Estimates from a network trained on simulations for possibly hypothetical materials.

When the (120) surface of Sc2GaSi4Ir2Pt8 (P1) is calculated with ML-RPBE, the Cl adsorption energy (RPBE) is -1.48 eV.
We ran ML-r2SCAN with HSE06 band edges on the N_O defect in GeSi2O6 (C2/c) (remark: further charges may be stable) and found that its transition level ε(-1/0) measured from the VBM is 3.52 eV.
We ran ML-HSE06 + spin-orbit coupling on a ZnSTe (Te fraction 0.3125)/AlGaP (Al fraction 0.6875) heterostructure, coherently strained to (110)-oriented GaAs (remark: this method failed a lab check) and found that its CBM of Al0.6875Ga0.3125P relative to ZnS0.6875Te0.3125 is 0.02 eV.
When the Sn_In defect in Sr3InRhO6 (R-3c) (in the growth that favours it most) is calculated with ML-r2SCAN with HSE06 band edges (remark: further charges may be stable), the E_form (EF at midgap) is 0.51 eV.
We ran ML-r2SCAN+D3 on melt-quenched amorphous Te-Y-Ge-As (7 at.% Y, 5 at.% Ge and 2 at.% As, balance Te) (remark: a learned potential made the glass) and found that its formation energy per atom is 0.00 eV/atom.
We ran ML-r2SCAN meta-GGA on crystalline Ti3Nb on amorphous ZrO2 (remark: a learned potential made the glass) and found that its ideal work of separation with unrelaxed surfaces is 4.70 J/m2.
We ran ML-r2SCAN+rVV10 on a (010)-oriented surface of Mg30SnTe22S10 (Cm) and found that its surface energy is 0.51 J/m2.
We ran ML-r2SCAN meta-GGA on rubidium monosilicide (RbSi) (P-43n) (at 300 K) and found that its monoisotopic lattice thermal conductivity is 0.45 W m⁻¹ K⁻¹.
When a (012)-oriented surface of Hf2Sn (Pnma) is calculated with ML-r2SCAN meta-GGA, the vacuum work function is 4.05 eV.
We ran ML-r2SCAN+rVV10 with HSE06 band edges on Au(001) on NaF(001) (rock salt structure) and found that its n-SBH is 4.86 eV.
When monolayer WS2 on Cu(110) is calculated with ML-r2SCAN+rVV10, the work of separation without relaxation is 0.97 J/m2.
We ran ML-r2SCAN meta-GGA on Ru5Al3Ge2 (P4/mmm) and found that its estimated Eg is 0.00 eV.
When a neutral N vacancy in Hf2SnN (P63/mmc) (N-rich) is calculated with ML-r2SCAN meta-GGA, the defect formation enthalpy ΔHf is 3.70 eV.
We ran ML-r2SCAN+rVV10 on melt-quenched amorphous Zn-Mg-O (cation ratio Zn:Mg = 63:37) (remark: a learned potential made the glass) and found that its gravimetric density is 4.55 g/cc.
When Y8Si3PS4 (R-3m) is calculated with ML-r2SCAN meta-GGA (remark: without LO-TO splitting), the highest optical phonon frequency at Γ is 325 cm-1.
We ran ML-r2SCAN meta-GGA on Fe3Rh2B2 (P2/m) and found that its heat of formation is -0.23 eV/atom.